Properties predicted by machine learning for materials that may not exist (not calculations):

triclinic Fr4CuSi2O7 (space group P-1, no. 2) / ML-DD-r²SCANH with spin-orbit coupling / predicted E_gap 5.22 eV
monoclinic Sr6AuP3 (space group P21/m, no. 11) / ML-HSE / predicted E_gap 0.00 eV
orthorhombic RbCsCoMnSe3 (space group P212121, no. 19) / ML-HSE / predicted E_gap 2.46 eV
Cd2(AsO4)F (space group C2/c) / ML-HSE / predicted E_gap 3.63 eV